All values below are estimates from a machine-learned model of what the named method would give, not calculations or measurements. Some random noise has been added.

Evaluating the pair binding energy (neutral pair from neutral constituents, energy cost of separating the pair) for a Mn–P defect pair (Mn<sub>i</sub>–P<sub>S</sub>) in 2H-MoS<sub>2</sub> (P6<sub>3</sub>/mmc, no. 194) with ML-predicted DFT-HSE06 gives about 1.86 eV.
Q: What is the ML-predicted DFT-HSE06 complex binding energy for neutral pair from neutral constituents (positive if bound) for Ga on In's site next to interstitial Hf in bixbyite In2O3 (Ia-3)? A: about 0.4 eV.
If you need the film-substrate work of separation (including relaxation, with the impurity remaining on the surface where it is more stable) for a film of W(110) on α-cristobalite-type SiO2(101) with chlorine at an areal density of 3.7 nm^-2 at the interface (remark: not checked against measurements), ML-predicted DFT-r2SCAN gives 0.09 J/m².
Method: ML-predicted DFT-r2SCAN; property: interfacial segregation energy (energy at the preferred interface site, taking the semiconductor interior as zero); structure: the Y2O3/Si(100) interface with the scandium interstitial (remark: an idealized interface; a learned potential made the glass); value: -3.3 eV.
The value we adopt for the ML-predicted r2SCAN+rVV10 film-substrate work of separation (including relaxation, with the impurity remaining on the surface where it is more stable) of Au(111) on NbC(110) with 1.2e15 chlorine atoms per square centimetre between them (remark: this method has passed no lab check, and failed one on pairs that react) is about 1.4 J/m².
What does ML-predicted DFT-r2SCAN give for the dopant segregation energy of an interstitial boron atom at the buried interface of Pt-covered SiGe(110) (remark: an idealized interface)? -2.34 eV.
Density functional theory with ML-predicted DFT-r2SCAN puts the impurity-modified work of separation for the Al(001)/MgB2(10-11) junction incorporating a sheet density of 1.0e15 fluorine atoms per cm² (remark: not checked against measurements) at about 0.5 J/m².
Estimated binding energy of the complex (isolated defects minus complex) for neutral defects for a pair made of the B interstitial and the W interstitial in cubic Sc2O3 (Ia-3, #206) (ML-predicted DFT-HSE06): 1.2 eV.
